Learned estimates of DFT results for known or invented materials.

ML-r2SCAN shifted to the HSE06 gap run on K3RbY4S8O32 (P-3) finished: Abbe number = 71
ML-r2SCAN+U run on Cd2MnPuO6 (R-3) finished: magnetisation = 0.664 T
ML-r2SCAN+U shifted to the HSE06 gap run on BaCrSbO₆ (P312, trigonal) finished: refractive index at long wavelengths = 2.07
ML-DFT (r2SCAN) run on Ca₂Cu₂Si₆NiPt (Cmcm, orthorhombic) finished: rms Fermi velocity = 6.44 ×10⁵ m/s
ML-DFT (r2SCAN) run on Ni₃Pb (P6/mmm, hexagonal), (0001) surface plane finished: tensile surface stress averaged over directions = 2.88 N/m
ML-r2SCAN+rVV10 run on a-Sn₀.₇₂Al₀.₁₆Ga₀.₁₂O₁.₈₆ (remark: a learned potential made the glass) finished: mean coordination of the cations = 5.60
ML-DFT (r2SCAN) run on HfScPt₄Au₂ (P3₁21, trigonal) finished: mean interband ε2 from 800 to 2500 nm = 29.3
ML-DFT (r2SCAN) run on MoCo₅Ga₄ (P4/mmm, tetragonal) finished: size of the spin polarisation at Fermi level = 0.0 %
ML-DFT (r2SCAN) run on TiTa₄C₅ (I4/m, tetragonal) finished: wavelength (dip in reflectance) = 459 nm
ML-DFT (r2SCAN) run on ScCoGa5 (P4/mmm) finished: bulk over shear modulus = 1.70
ML-DFT (r2SCAN) run on Hf4GaCo2As (I4/mmm) finished: width of hyperbolic range = 0.000 eV
ML-DFT (r2SCAN) run on Y₂ScIr₃ (P6₃/mmc, hexagonal) finished: colour CIELAB (L*) = 78.2
ML-DFT (r2SCAN) run on Mn₃Cu (P4/mmm, tetragonal) finished: bulk over shear modulus = 1.70
ML-r2SCAN+rVV10 run on In₅As₃S₃ (Cmcm, orthorhombic) finished: vibrational free energy (50 K) = 28.6 meV/atom
ML-DFT (r2SCAN) run on Y2AgGa7 (P-4m2), neutral Ga vacancy finished: change of the net moment by a vacancy = 0.000 μB
ML-DFT (r2SCAN) run on Ce3Hf2Be6Fe2H27 (P41212) finished: hydrostatic bulk modulus = 70 GPa